Values estimated by a neural network for known or invented materials (not calculations)

Within ML-r²SCAN, perovskite sodium magnesium hydride(210) is found to have an ionization potential of 5.34 eV.
HgIn2Co2 in R-3m was studied in ML-G0W0 with spin-orbit coupling, where its estimated band gap equals 0.26 eV.
Au₁₀Sn₅Tm₆Er₄ in Pm, no. 6 was studied in ML-r²SCAN, where its plasma frequency equals 1.98 eV.
Sc2Mn2As2C in C2/m was studied in ML-r²SCAN, where its energy of formation equals -0.80 eV per atom.
Ga₃AuBa(010) in Cmcm, no. 63 was studied in ML-r²SCAN, where its work function equals 3.60 eV.
GaBaO₃ in Cmcm, no. 63 was studied in ML-r²SCAN, where its electronic permittivity by r2SCAN equals 3.45.
Within an ML model of a dielectric-dependent hybrid+SOC, the KTa₀.₂₅Nb₀.₇₅O₃/KTaO₃ heterojunction, (001) orientation, at the in-plane lattice constant of GdScO₃ (remark: this method failed a lab check) is found to have a hole barrier from the first layer into the second of 0.15 eV.
RuLaP₃ in I4mm, no. 107 was studied in ML-r²SCAN, where its plasma frequency equals 3.76 eV.
Cs12HfCr3O14 in Cmc21 was studied in ML-r2SCAN+U, where its estimated band gap equals 1.66 eV.
Within ML-r²SCAN, In₂CrAl₄BeTi₅ in P2, no. 3 is found to have a shear modulus of 72 GPa.
Within ML-r2SCAN and r2SCAN+rVV10, AlCdAsSe in Pmm2, no. 25 is found to have an electronic permittivity of 7.49.
BaScO₅As in C2/c, no. 15 was studied in ML-r²SCAN, where its electronic permittivity equals 3.49.
Within ML-HSE06, Ba₂GeI₆ in Fm3̄m, no. 225 is found to have an estimated band gap of 2.75 eV.
Within ML-r2SCAN+rVV10, Cs10S4Se in I4/m is found to have a hole mass of 5.1 m_e.
HgSrGe₁₀Se₅ in P1, no. 1 was studied in ML-r²SCAN, where its electronic permittivity by r2SCAN equals 13.6.
V_{P} in BiMgSr₂P in Cmc2₁, no. 36 was studied in ML-DD-RSH-CAM (remark: further charges may be stable), where its transition level above valence band (+1/0) equals 1.36 eV.